{"formula": "AlLa₂O₆Sc", "sg": "P2₁/c", "case": "F incorporated on the O sublattice (F_O)", "xc": "ML-HSE", "remark": "further charges may be stable", "(0/−) defect level above the top of the valence band [eV]": 5.8}
{"formula": "C₃₂H₄₀N₂S₂", "sg": "P1̄", "case": "N-site vacancy (V_N)", "xc": "ML-HSE", "remark": "further charges may be stable", "(0/−) defect level above the top of the valence band [eV]": 3.1}
{"formula": "Ba₄Hf₃O₁₂Si", "sg": "P1̄", "case": "Al incorporated on the Si sublattice (Al_Si)", "xc": "ML-r2SCAN with HSE06 band edges", "remark": "further charges may be stable", "(0/−) defect level above the top of the valence band [eV]": 0.8}
{"formula": "F₂Mg", "sg": "P4₂/mnm", "case": "S incorporated on the F sublattice (S_F)", "xc": "ML-HSE", "remark": "further charges may be stable", "(0/−) defect level above the top of the valence band [eV]": 5.8}
{"formula": "GaS₆Y₃", "sg": "Cmc2₁", "case": "Mg incorporated on the Ga sublattice (Mg_Ga)", "xc": "ML-r2SCAN with HSE06 band edges", "remark": "further charges may be stable", "(0/−) defect level above the top of the valence band [eV]": 0.4}
{"formula": "AgRbSe₄", "sg": "P2₁2₁2₁", "case": "N incorporated on the Se sublattice (N_Se)", "xc": "ML-DD-RSH-CAM", "remark": "further charges may be stable", "(0/−) defect level above the top of the valence band [eV]": 1.5}
{"formula": "As₄Si₂Sr₃", "sg": "C2/c", "case": "I incorporated on the As sublattice (I_As)", "xc": "ML-r2SCAN+rVV10 with HSE06 band edges", "remark": "further charges may be stable", "(0/−) defect level above the top of the valence band [eV]": 1.7}
{"formula": "GeMgP₂", "sg": "I4̄2d", "case": "N incorporated on the P sublattice (N_P)", "xc": "ML-HSE", "remark": "further charges may be stable", "(0/−) defect level above the top of the valence band [eV]": 2.1}
{"formula": "LaY7O12", "sg": "C2/c", "case": "F on O's site", "xc": "ML-HSE", "remark": "further charges may be stable", "(0/−) defect level above the top of the valence band [eV]": 5.4}
{"formula": "C₅H₅AgFN₃O₃", "sg": "P2₁2₁2", "case": "N-site vacancy (V_N)", "xc": "ML-HSE", "remark": "further charges may be stable", "(0/−) defect level above the top of the valence band [eV]": 2.7}
{"formula": "BLi₃N₂", "sg": "P2₁/c", "case": "C incorporated on the N sublattice (C_N)", "xc": "ML-HSE", "remark": "further charges may be stable", "(0/−) defect level above the top of the valence band [eV]": 1.7}
{"formula": "O₆SnSrTe", "sg": "P312", "case": "N incorporated on the O sublattice (N_O)", "xc": "ML-DD-RSH-CAM", "remark": "further charges may be stable", "(0/−) defect level above the top of the valence band [eV]": 4.7}